Compound	Space group	System	Theory	Formation energy [eV]
ZrTi3Pd6SO19	Cmmm, #65	neutral vacant Zr site (Va_{Zr}), Zr-rich growth conditions	ML-r2SCAN meta-GGA	12.7